According to ML-r²SCAN+rVV10 with HSE06 band edges, R-3m Bi2Te2Se(0001) on R-3m KErTe2(0001) (remark: 4f levels left out) has an E_v(Bi2Te2Se) - E_v(KErTe2) of -1.3 eV. According to ML-r2SCAN, a CdBeTe2(3 1 0) slab (No. 33) has a surface energy σ of 0.3 J/m2. According to ML-HSE06 + spin-orbit coupling, In0.875Ga0.125As/In0.5Ga0.5As0.875Sb0.125 on GaSb(001) (remark: this method failed a lab check) has an E_v(In0.875Ga0.125As) - E_v(In0.5Ga0.5As0.875Sb0.125) of -0.2 eV. According to ML-r2SCAN, La9Mg3Co2 (No. 164) has an unscreened plasma frequency of 2.6 eV. At the ML-r²SCAN+rVV10 with HSE06 band edges level, a vanadium-on-Sn substitution in ordered CdSn0.5Si0.5As2 (No. 82) (in the growth that favours it most) (remark: further charges may be stable) shows an energy of defect formation with the Fermi level at the gap centre of 1.3 eV. According to ML-r²SCAN+U, Sr3BTi2O8 (No. 1) has an electron effective mass m* of 1.4 m₀. At the ML-r²SCAN with hybrid band edges level, the amorphous ErYO3/GaSb insulator-semiconductor interface (remark: a learned potential made the glass; this method failed a lab check; 4f levels left out) shows a conduction band offset (CBO, ErYO3 relative to GaSb) of 2.1 eV. At the ML-HSE06 + spin-orbit coupling level, AlAs0.5625P0.4375/In0.5625Ga0.4375As0.0625P0.9375 on GaAs(001) (remark: this method failed a lab check) shows an E_c(In0.5625Ga0.4375As0.0625P0.9375) - E_c(AlAs0.5625P0.4375) of 0.1 eV. According to ML-r²SCAN+rVV10 with HSE06 band edges, Pmmn Cu3Al(001) on F-43m CdSe(110), fit 2 (remark: this method failed a lab check) has an n-type Schottky barrier of -0.1 eV. At the ML-r2SCAN level, a neutral Ga vacancy in Fe7Ga (I4/mmm) (Ga-rich) shows an E_f of 2.5 eV. According to ML-r²SCAN with HSE06 band edges, a Be-on-B substitution (Be_B) in takedaite (Ca3(BO3)2) (remark: further charges may be stable) has a (1-/0) thermodynamic transition level above the valence band edge of 1.5 eV. According to ML-r²SCAN+rVV10 with HSE06 band edges, Sc(0001) on YAlO3(100) (orthorhombic perovskite structure) has an n-type Schottky barrier of 2.3 eV. At the ML-r2SCAN level, amorphous Si55Hf27Ta18 oxide (remark: a learned potential made the glass) shows a static relative permittivity ε_r of 8. According to ML-HSE06, a Si-on-As substitution (Si_As) in LaRu3RhAs12 (No. 148) (remark: further charges may be stable) has a (1-/0) thermodynamic transition level above the valence band edge of 0.0 eV. At the ML-r2SCAN level, a La2ZrBi2Se(10-11) slab (No. 194) shows a WF of 3.3 eV. At the ML-HSE06, on the structure from r²SCANh level, Ba2Mg3Be2Si4As10 (I-4) shows an ε_∞ (HSE06) of 9.